| formula | method | remark | result |
|---|---|---|---|
| Al0.125Ga0.875Sb–Hg0.0625Cd0.9375S0.125Se0.5625Te0.3125 heterointerface, pseudomorphic on In0.875Ga0.125As(001) | ML-HSE06 + spin-orbit coupling | this method failed a lab check | valence band offset of Al0.125Ga0.875Sb with respect to Hg0.0625Cd0.9375S0.125Se0.5625Te0.3125 0.99 eV |
| amorphous hafnium lutetium oxynitride (Hf0.74Lu0.26O1.707N0.109) | ML-r2SCAN with HSE06's shift | a learned potential made the glass; this method failed a lab check | predicted Tauc band gap 4.58 eV |